According to ML-r2SCAN, quasi-harmonic to first order, TiWAuN (titanium tungsten gold nitride) (P-3m1, No. 164) has a direction-averaged linear expansion coefficient α_L(300 K) computed with the r2SCAN functional of 8 10⁻⁶/K.
At the ML-r2SCAN, quasi-harmonic to first order level, Al5PbAs (aluminum lead arsenide) (P4/mmm, No. 123) shows a direction-averaged linear expansion coefficient α_L(300 K) computed with the r2SCAN functional of 19 10⁻⁶/K.
At the ML-r²SCAN level, Sr3Al3AsSi2O14 (P321) shows an α_V/3 at room temperature of 6 10⁻⁶/K.
At the ML-r2SCAN, quasi-harmonic to first order level, CaV4O10 (calcium vanadium oxide) (P-1, No. 2) shows a direction-averaged linear expansion coefficient α_L(300 K) computed with the r2SCAN functional of 6 10⁻⁶/K.
According to ML-r²SCAN, As4HgSi2Zn (I-4, No. 82) has an α_V/3 at room temperature of 7 10⁻⁶/K.
At the ML-r2SCAN, quasi-harmonic to first order level, Y2Fe3Si (yttrium iron silicide) (P63/mmc, No. 194) shows a direction-averaged linear expansion coefficient α_L(300 K) computed with the r2SCAN functional of 11 10⁻⁶/K.
At the ML-r2SCAN, quasi-harmonic to first order level, intermetallic Pd2MoCu (I41/amd, No. 141) shows a direction-averaged linear expansion coefficient α_L(300 K) computed with the r2SCAN functional of 11 10⁻⁶/K.
At the ML-r2SCAN, quasi-harmonic to first order level, intermetallic Tc7Ni (Im-3m, No. 229) shows a direction-averaged linear expansion coefficient α_L(300 K) computed with the r2SCAN functional of 7 10⁻⁶/K.
At the ML-r²SCAN level, Hf10N9RbSi (I-4, No. 82) shows an α_V/3 at room temperature of 6 10⁻⁶/K.
According to ML-r2SCAN, quasi-harmonic to first order, Mg4AlGa3Ge4 (R-3m) has a direction-averaged linear expansion coefficient α_L(300 K) computed with the r2SCAN functional of 17 10⁻⁶/K.
At the ML-r2SCAN, quasi-harmonic to first order level, intermetallic Al5Co4Pd10Pt12 (F-43m, No. 216) shows a direction-averaged linear expansion coefficient α_L(300 K) computed with the r2SCAN functional of 11 10⁻⁶/K.
According to ML-r2SCAN+U, B4Cu12O20V5 (I-4m2, No. 119) has an α_V/3 at room temperature of 5 10⁻⁶/K.
At the ML-r2SCAN, quasi-harmonic to first order level, BaYGa3O7 (barium yttrium gallium oxide) (Cmm2, No. 35) shows a direction-averaged linear expansion coefficient α_L(300 K) computed with the r2SCAN functional of 7 10⁻⁶/K.
According to ML-r2SCAN, quasi-harmonic to first order, intermetallic TaNiCo (Pnma, No. 62) has a direction-averaged linear expansion coefficient α_L(300 K) computed with the r2SCAN functional of 8 10⁻⁶/K.
According to ML-r2SCAN+rVV10, GeO (P4/nmm, No. 129) has an α_V/3 at room temperature of 17 10⁻⁶/K.
At the ML-r²SCAN level, Lu6BiO12 (lutetium bismuth oxide) (R-3, No. 148) shows an α_V/3 at room temperature of 9 10⁻⁶/K.